Estimates for ideal, clean interfaces

estimated r²SCAN+rVV10 predicts that a film of tetragonal TiAlN2(110) [rock salt (100)] on rhombohedral KYS2(0001) (remark: this method failed a lab check: work of separation) has an ideal work of separation (W_sep) of 0.11 J/m². estimated r²SCAN+rVV10 gives Pm-3m Ti3AlN(100) on Pm-3m TiIr3(100) an ideal work of separation (W_sep) of 5.07 J/m². estimated r²SCAN+rVV10 predicts that Fm-3m Co(111) on F-43m CdTe(110) (remark: this method failed a lab check: work of separation) has an ideal work of separation (W_sep) of 1.28 J/m². estimated r²SCAN+rVV10 gives a film of tetragonal TiAl(001) on tetragonal KAlF4(001) (remark: this method failed a lab check: work of separation) an ideal work of separation (W_sep) of 0.13 J/m². estimated r²SCAN+rVV10 gives P63/mmc BaNiO3(11-20) on Pm-3m Ca3SnO(100) an ideal work of separation (W_sep) of 1.71 J/m². estimated r²SCAN+rVV10 gives a film of cubic LaMg2(100) on half-Heusler ZrCoBi(100) (remark: this method failed a lab check: work of separation) an ideal work of separation (W_sep) of 2.11 J/m². estimated r²SCAN+rVV10 predicts that a film of tetragonal Ba2SnO4(001) on hexagonal Sc2O2S(0001) has an ideal work of separation (W_sep) of 0.75 J/m². estimated r²SCAN+rVV10 predicts that a film of tetragonal TiH2(101) on B2 YbIn(111) has an ideal work of separation (W_sep) of 1.73 J/m². estimated r²SCAN+rVV10 gives a film of antifluorite Ir2P(110) on bixbyite-type Pr2O3(110) (remark: this method failed a lab check: work of separation) an ideal work of separation (W_sep) of 2 J/m². estimated r²SCAN+rVV10 predicts that a film of orthorhombic YSi(010) on orthorhombic ZrPtGe(001) has an ideal work of separation (W_sep) of 3.04 J/m². estimated r²SCAN+rVV10 gives a film of pyrochlore Bi2Ru2O7(110) on rhombohedral PdCoO2(0001) an ideal work of separation (W_sep) of 2.93 J/m². estimated r²SCAN+rVV10 predicts that a film of orthorhombic ZrSi(001) on orthorhombic MgGeN2(010) (remark: this method failed a lab check: work of separation) has an ideal work of separation (W_sep) of 2.14 J/m². estimated r²SCAN+rVV10 predicts that P6422 TaSi2(0001) on Immm RbO(001) (remark: this method failed a lab check: work of separation) has an ideal work of separation (W_sep) of 0.41 J/m². estimated r²SCAN+rVV10 gives Pm-3m SmRh(100) on Fm-3m ThGe(100) an ideal work of separation (W_sep) of 3.26 J/m². estimated r²SCAN+rVV10 gives a film of orthorhombic Ni2Si(001) on rhombohedral Fe2O3(10-11) (remark: this method failed a lab check: work of separation) an ideal work of separation (W_sep) of 2.28 J/m². estimated r²SCAN+rVV10 gives a film of rhombohedral BaTiF6(01-12) on cubic CdSe(110) an ideal work of separation (W_sep) of 0.25 J/m². estimated r²SCAN+rVV10 gives a film of trirutile MgSb2O6(001) on tetragonal Ca4Sb2O(001) an ideal work of separation (W_sep) of 2.52 J/m². estimated r²SCAN+rVV10 predicts that P63/mmc CrSb(0001) on Fm-3m Ag(100) has an ideal work of separation (W_sep) of 1.46 J/m². estimated r²SCAN+rVV10 gives a film of cubic SrO(100) on orthorhombic AgCuS(010) an ideal work of separation (W_sep) of 0.38 J/m². estimated r²SCAN+rVV10 predicts that R-3m B6As(0001) on I-42d MgGeAs2(100) has an ideal work of separation (W_sep) of 2.25 J/m². estimated r²SCAN+rVV10 gives a film of tetragonal Ba2ZrO4(001) on cubic ZnGa2O4(100) an ideal work of separation (W_sep) of 1.64 J/m². estimated r²SCAN+rVV10 gives a film of hexagonal Hf(10-10) on NaCl-type KI(100) (remark: this method failed a lab check: work of separation) an ideal work of separation (W_sep) of 0.74 J/m². estimated r²SCAN+rVV10 predicts that a film of orthorhombic PbBr2(001) on hexagonal BaAgSb(0001) has an ideal work of separation (W_sep) of 0.77 J/m². estimated r²SCAN+rVV10 gives Pt(111) on a Sr-terminated SrVO3(001) (cubic perovskite type) substrate (remark: this method has passed no lab check, and failed one on pairs that react) a separation work of 1.62 J/m².